# Approximate values from a learned model for possibly hypothetical materials (not first-principles results)

Crystal	Method	Remark	EWF [eV]
Cu on amorphous HfSiO4	ML-DFT-r2SCAN	a learned potential made the glass; this method failed a lab check	4.27
ZrO₂/crystalline AlTc interface	ML-DFT-r2SCAN	a learned potential made the glass; this method failed a lab check	3.96
ZrO₂/crystalline MoAlN₂ interface	ML-DFT-r2SCAN	a learned potential made the glass; this method failed a lab check	3.65
crystalline Nb3AlN4 on amorphous Al2O3	ML-DFT-r2SCAN	a learned potential made the glass; this method failed a lab check	4.19
Al₂O₃/YRh interface	ML-DFT-r2SCAN	a learned potential made the glass; this method failed a lab check	3.52
Al₂O₃/largely disordered Pb₃Ni interface	ML-DFT-r2SCAN	a learned potential made the glass; this method failed a lab check	4.04
crystalline Pt3Hf on amorphous Al2O3	ML-DFT-r2SCAN	a learned potential made the glass; this method failed a lab check	4.79
HfO₂/PtZn interface	ML-DFT-r2SCAN	a learned potential made the glass; this method failed a lab check	4.23
crystalline PdRu on amorphous HfSiO4	ML-DFT-r2SCAN	a learned potential made the glass; this method failed a lab check	5.08
HfO₂/BeSr interface, with 2 interfacial O atoms per nm²	ML-DFT-r2SCAN	a learned potential made the glass; this method failed a lab check	3.28
HfO₂/crystalline Hf₃MoC₄ interface	ML-DFT-r2SCAN	a learned potential made the glass; this method failed a lab check	4.12
Lu3Ta on amorphous ZrO2	ML-DFT-r2SCAN	a learned potential made the glass; this method failed a lab check	3.58
ZrO₂/BiMo interface	ML-DFT-r2SCAN	a learned potential made the glass; this method failed a lab check	4.30
SiO₂/crystalline Ti interface	ML-DFT-r2SCAN	a learned potential made the glass; this method failed a lab check	3.70
Al₂O₃/BaTa interface, with 2 interfacial O atoms per nm²	ML-DFT-r2SCAN	a learned potential made the glass; this method failed a lab check	3.08
HfSiO₄/Al₃Ti interface	ML-DFT-r2SCAN	a learned potential made the glass; this method failed a lab check	3.90
ZrO₂/crystalline MoNbC₂ interface	ML-DFT-r2SCAN	a learned potential made the glass; this method failed a lab check	4.15
crystalline W3CaC4 on amorphous ZrO2 with 4.5 O/nm² between them	ML-DFT-r2SCAN	a learned potential made the glass; this method failed a lab check	3.82
ZrO₂/PdSb interface	ML-DFT-r2SCAN	a learned potential made the glass; this method failed a lab check	4.69
ZrO₂/BiGa interface	ML-DFT-r2SCAN	a learned potential made the glass; this method failed a lab check	4.13
Al₂O₃/crystalline Mo₃WN₄ interface	ML-DFT-r2SCAN	a learned potential made the glass; this method failed a lab check	4.26
Re3Be on amorphous ZrO2 with 2 O/nm² between them	ML-DFT-r2SCAN	a learned potential made the glass; this method failed a lab check	4.22
HfSiO₄/Ca₃Pt interface	ML-DFT-r2SCAN	a learned potential made the glass; this method failed a lab check	3.68
Al₂O₃/PtLu interface	ML-DFT-r2SCAN	a learned potential made the glass; this method failed a lab check	3.70